ML estimates

Formula & Space group & Case & Theory & Remark & Result \\
\hline
Ti4Ru3Au & P4/mmm & - & ML-DFT-r2SCAN & - & predicted band gap 0.00 eV \\
Li2CuP & P-421m & - & ML-DFT-r2SCAN & - & predicted band gap 0.84 eV \\
Ba2GeS8O28 & P21/c & - & ML-DFT-r2SCAN & - & CBM effective mass 4.4 m_0 \\
Bi2VTe4 & R-3m & (10-14) surface & ML-r2SCAN+rVV10 & - & ionization potential (IP) 4.48 eV \\
VIr in contact with ZnO(000-1) & - & - & ML-DFT-r2SCAN & - & specific interface energy γi -0.53 J/m2 \\
InSnSb(101) surface & Imm2 & - & ML-r2SCAN+rVV10 & - & work function 4.29 eV \\
Hg0.6875Cd0.3125S0.6875Se0.3125–Al0.6875Ga0.3125Sb heterointerface on a (001) InAs substrate & - & - & ML-HSE06+SOC & this method failed a lab check & conduction band offset Ec(Al0.6875Ga0.3125Sb) − Ec(Hg0.6875Cd0.3125S0.6875Se0.3125) 1.62 eV \\
TiGeO3 & R-3 & - & ML-DFT-HSE06 & - & E_f -2.32 eV per atom \\
BiS2 & P4/nmm & - & ML-r2SCAN+rVV10 & - & E_f -0.23 eV per atom \\
PtAs & P-3m1 & - & ML-DFT-r2SCAN & - & resistivity ρ at 300 K 18.1 micro-ohm cm \\
BaPdPtO6 & P312 & - & ML-DFT-r2SCAN & - & CBM effective mass 7.3 m_0 \\
Ta(110)/K-terminated KMgF3(001) stack & - & - & ML-r2SCAN+rVV10 with HSE06 band edges & - & n-type barrier height 2.92 eV \\
Ac2AlTl7Sb9As(001) surface & I4/mmm & - & ML-r2SCAN+rVV10 & - & γ_surf 0.35 J/m2 \\
La(001)/HfC(110) stack & - & - & ML-r2SCAN+rVV10 & this method failed a lab check & work of interfacial separation per unit area 3.65 J/m2 \\
Ti4Fe3Pt & P4/mmm & one platinum and one iron atom with their lattice sites swapped, charge: 0 & ML-DFT-r2SCAN & - & ΔE for site exchange of a nearby atom pair 0.00 eV \\
SnCO3Cl & Pnma & (001) surface, from the bulk band edges & ML-DFT-HSE06 & - & ionization potential (IP) 7.65 eV \\
1L SnO/NiAl(110) interface & - & - & ML-r2SCAN+rVV10 & - & unrelaxed work of adhesion 1.15 J/m2 \\
monolayer PtS2 on Ir(110) & - & - & ML-r2SCAN+rVV10 with HSE06 band edges & this method failed a lab check & n-type barrier height 1.27 eV \\
Zr21Mn3Ir8 & R-3 & - & ML-DFT-PBEsol & - & resistivity ρ at 300 K 223 micro-ohm cm \\
AlVO4 & I-4 & V on Al's site & ML-r2SCAN with HSE06 band edges & further charges may be stable & transition level ε(0/+) measured from the VBM 2.87 eV \\
Mn dissolved in Ti at 500 K & - & - & ML-DFT-r2SCAN & - & Gibbs free energy of grain boundary segregation -0.17 eV \\
BSiAlON glass (28 at.% B, 9.2 at.% Si, 6.6 at.% Al, 28.1 at.% O and 28.1 at.% N) & - & - & ML-r2SCAN with HSE06's shift & a learned potential made the glass; this method failed a lab check & predicted Tauc band gap 4.90 eV \\
Ag2Ga2Se3S & C2 & substitutional N on the S site & ML-DFT-HSE06 & further charges may be stable & transition level ε(−/0) measured from the VBM 0.28 eV \\
WN(10-12) contact on Te(10-10) & - & - & ML-r2SCAN+rVV10 with HSE06 band edges & this method failed a lab check & n-type barrier height 0.31 eV \\